Predictions of a model fitted to DFT for possibly hypothetical materials (not simulated directly).

crystal & functional & remark & mean bond distance [angstrom] \\
\hline
amorphous Al52Si48 oxynitride with 50% N & ML-r²SCAN+rVV10 & a learned potential made the glass & 1.779 \\
Nb$_{80}$N$_{9}$H$_{11}$ glass (density 2.330 g/cm³) & ML-r²SCAN+rVV10 & a learned potential made the glass & 2.473 \\
77.2HfO$_{2}$·16.9GeO$_{2}$·5.8Ga$_{2}$O$_{3}$ glass & ML-r²SCAN+rVV10 & a learned potential made the glass & 2.053 \\
Bi$_{0.4}$Sr$_{0.36}$Si$_{0.24}$O$_{0.618}$N$_{0.548}$ glass & ML-r²SCAN+rVV10 & a learned potential made the glass & 2.358 \\
amorphous Sb78Al13B9 oxynitride with 41% N & ML-r²SCAN+rVV10 & a learned potential made the glass & 2.069 \\
Hf$_{0.37}$Zr$_{0.34}$Al$_{0.29}$O$_{1.641}$N$_{0.143}$ glass & ML-r²SCAN+rVV10 & a learned potential made the glass & 2.055 \\
amorphous Cu78W13Zr9 & ML-r2SCAN & a learned potential made the glass & 2.653 \\
glassy Co$_{52}$Ti$_{18}$B$_{30}$ & ML-r2SCAN & a learned potential made the glass & 2.412 \\
48.1In$_{2}$O$_{3}$·29.5WO$_{3}$·15.5SnO$_{2}$·7Ga$_{2}$O$_{3}$ glass & ML-r²SCAN+rVV10 & a learned potential made the glass & 2.072 \\
amorphous In45Zn31Sn24 oxide & ML-r²SCAN+rVV10 & a learned potential made the glass & 2.095 \\
58.9SiO$_{2}$·11.7La$_{2}$O$_{3}$·11P$_{2}$O$_{5}$·18.4CaO glass & ML-r²SCAN+rVV10 & a learned potential made the glass & 2.004 \\
amorphous Fe55B34Nb6P5 & ML-r2SCAN & a learned potential made the glass & 2.402 \\
Si$_{0.53}$Zn$_{0.47}$O$_{1.17}$N$_{0.24}$ glass & ML-r²SCAN+rVV10 & a learned potential made the glass & 1.822 \\
amorphous Ge28Sn10Se62 & ML-r²SCAN+rVV10 & a learned potential made the glass & 2.469 \\
68.4SiO$_{2}$·21.7B$_{2}$O$_{3}$·9.9Y$_{2}$O$_{3}$ glass & ML-r²SCAN+rVV10 & a learned potential made the glass & 1.719 \\
Si$_{80}$C$_{9}$H$_{11}$ glass (density 2.381 g/cm³) & ML-r²SCAN+rVV10 & a learned potential made the glass & 2.274 \\